Source of all values: a machine-learned model estimating the named method's output, not calculations or measurements. Some random noise has been added.

The ML-predicted r²SCAN result for the dopant segregation energy (positive if the dopant prefers the semiconductor interior to every interface site) of the Co_i defect at the interface between Sc3In and Si (110) (remark: an idealized interface) is about -1.96 eV.
Applied to the Na (110)/LaAlO3 (10-10) stack with 9.3 zirconium atoms per square nanometre between the layers (remark: this method failed a lab check: a work of adhesion's change between two substrates), ML-predicted r2SCAN+rVV10 gives the relaxed work of separation as 0.7 J m⁻².
Going by ML-predicted r²SCAN, the work of adhesion (energy per area to part the interface into relaxed surfaces, leaving the impurity where the energy is lower) for an overlayer of Sr (111) on Ta2C (01-11) with 1.44 ML of phosphorus at the buried interface (remark: not checked against measurements) should be 2.0 J m⁻².
Modelling the Rh (111)/LaPO4 (010) boundary decorated with 1.2e15 atoms/cm² of boron (remark: this method failed a lab check: a work of adhesion's change between two substrates) with ML-predicted r2SCAN+rVV10, one finds that the relaxed film-substrate work of separation is 0.9 J m⁻².
According to ML-predicted r²SCAN, the film-substrate work of separation (including relaxation, with the impurity remaining on the surface where it is more stable) for Pd (111) on MoO2 (-101) with magnesium at an areal density of 9.9 nm^-2 where the two meet (remark: not checked against measurements) equals 1.5 J m⁻².
The ML-predicted HSE06 prediction for the binding energy Eb (neutral defects, > 0 is attractive) of Se replacing O next to the Cu interstitial in monoclinic ordered Hf0.5Zr0.5O2 (Pc, ordered alloy structure) is 0.2 eV.
Within the ML-predicted r²SCAN approximation, the interface segregation energy (lowest-energy interface site minus semiconductor bulk site) for the Fe3Si/SiGe (110) heterointerface hosting indium on a host lattice site (remark: an idealized interface) takes the value -1.0 eV.
The ML-predicted HSE06 value of the E_b (neutral pair from neutral constituents, isolated defects minus complex) for a Ni–W defect pair (Ni_Si–W_i) in zincblende SiGe (ordered alloy) is 1.95 eV.
Q: What is the ML-predicted r2SCAN+rVV10 relaxed interfacial work of separation for Pd (111) on MoO2 (-101) with an amount of chlorine equivalent to 0.77 ML between them (remark: this method has passed no lab check, and failed one on pairs that react)? A: 1.79 J m⁻².
The predicted segregation energy (best interface site versus semiconductor bulk, negative values favour pile-up) for an interface between NiB and Si (110) containing sulfur at an interstitial site (remark: an idealized interface), using ML-predicted r²SCAN, is -3.4 eV.
With exchange and correlation described by ML-predicted HSE06, the binding energy (positive if they attract) (between neutral defects) for the Ni_{i}–Ti_{Ge} pair in α-Ge is 1.8 eV.
Method: ML-predicted r²SCAN; property: relaxed work of separation (impurity left on the energetically preferred surface); structure: the interface between Nb (110) and YB-terminated YB2 (11-21) containing an amount of magnesium equivalent to 0.83 ML (remark: not checked against measurements); value: 2.1 J m⁻².
Result for the vacancy-Au pair (Va(O)–Au(Si)) in hafnon (HfSiO₄), ML-predicted HSE06 level, binding energy (positive if they attract) (between neutral defects): about 6.17 eV.
What does ML-predicted HSE06 give for the interstitial trapping energy of a monovacancy with four Sb substituted in its first shell in diamond-cubic germanium with an interstitial nitrogen atom attached (remark: all defects neutral)? about 0.88 eV.
The pair binding energy for neutral pair from neutral constituents (energy released on pairing) obtained with ML-predicted HSE06 for a nearest-neighbor Cl_{Ge}–Tiᵢ pair in diamond-cubic germanium (Fd3̄m) is 2.3 eV.
